Machine-learning estimates, not calculations

Q: What does ML-estimated r2SCAN+rVV10 give for a film of NiAl(110) on rock salt-structured VN(110) (remark: this method has passed no lab check, and failed one on pairs that react)?
A: The work of separation is 3.13 J/m².

Q: What does ML-estimated r2SCAN+rVV10 give for PdCu$_3$(110) [Pm$\bar{3}$m] on TiIr$_3$(110) [Pm$\bar{3}$m]?
A: The work of separation is 5.12 J/m².

Q: What does ML-estimated r2SCAN+rVV10 give for Fd-3m ZnFe2O4(100) on Pa-3 RuSe2(100)?
A: The work of separation is 1.76 J/m².

Task: estimate the ML-estimated r2SCAN+rVV10 result for SrF$_2$(110) [Fm$\bar{3}$m] on Cu$_2$ZnSiTe$_4$(110) [I$\bar{4}$2m].
Answer: work of separation 0.45 J/m²

Task: estimate the ML-estimated r2SCAN+rVV10 result for Pt$_2$Si(101) [I4/mmm] on CrI$_3$(0001) [R$\bar{3}$] (remark: this method failed a lab check: work of separation).
Answer: work of separation 0.89 J/m²

Task: estimate the ML-estimated r2SCAN+rVV10 result for Ta$_3$Al$_2$C(100) [P4$_1$32] on TlAlF$_4$(001) [P4/mmm] (remark: this method failed a lab check: work of separation).
Answer: work of separation 1.01 J/m²

Q: What does ML-estimated r2SCAN+rVV10 give for BaTiO$_3$(110) [P4mm] on KH(100) [Fm$\bar{3}$m]?
A: The work of separation is 0.42 J/m².

Task: estimate the ML-estimated r2SCAN+rVV10 result for a film of Ni(111) on Nb-ended 211 MAX-structured Nb$_2$AlC(0001) (remark: this method has passed no lab check, and failed one on pairs that react).
Answer: work of separation 5.39 J/m²

Q: What does ML-estimated r2SCAN+rVV10 give for Fm-3m Li2Se(110) on P4mm BaTiO3(100)?
A: The work of separation is 1.01 J/m².

Task: estimate the ML-estimated r2SCAN+rVV10 result for AcH$_2$(111) [Fm$\bar{3}$m] on TiSe$_2$(0001) [P$\bar{3}$m1].
Answer: work of separation 1.54 J/m²

Q: What does ML-estimated r2SCAN+rVV10 give for Ga(001) [Cmce] on YB$_{12}$(100) [Fm$\bar{3}$m]?
A: The work of separation is 2.05 J/m².

Task: estimate the ML-estimated r2SCAN+rVV10 result for a film of Cd(0001) on In$_2$O$_3$(01$\bar{1}$2) (corundum type) (remark: this method failed a lab check: a work of adhesion's change between two substrates).
Answer: work of separation 1.02 J/m²

Q: What does ML-estimated r2SCAN+rVV10 give for a film of Pd(001) on Al$_2$O$_3$(100) (β-gallia type) (remark: this method failed a lab check: a work of adhesion's change between two substrates)?
A: The work of separation is 0.82 J/m².

Q: What does ML-estimated r2SCAN+rVV10 give for PaIr$_3$(110) [Pm$\bar{3}$m] on PbS(100) [Fm$\bar{3}$m] (remark: this method failed a lab check: work of separation)?
A: The work of separation is 2.29 J/m².

Q: What does ML-estimated r2SCAN+rVV10 give for ZrB$_2$(0001) [P6/mmm] on Ba$_3$As$_2$O$_8$(01$\bar{1}$5) [R$\bar{3}$m] (remark: this method failed a lab check: work of separation)?
A: The work of separation is 2.43 J/m².

Q: What does ML-estimated r2SCAN+rVV10 give for Cu(111) [Fm$\bar{3}$m] on Pd$_4$Se(110) [P$\bar{4}$2$_1$c]?
A: The work of separation is 3.28 J/m².